orthorhombic Sc$_3$Pb$_2$Se (Fddd, #70) by ML-DFT-r2SCAN → ħω_p 2.61 eV
orthorhombic HfTa$_2$CrS$_8$ (Pmm2, #25) by ML-r2SCAN+rVV10 → ħω_p 1.75 eV
tetragonal La$_8$Bi$_5$Se (I$\bar{4}$, #82) by ML-r2SCAN+rVV10 → ħω_p 1.51 eV
Sc6MgZn5 (Immm) by ML-DFT-r2SCAN → ħω_p 3.44 eV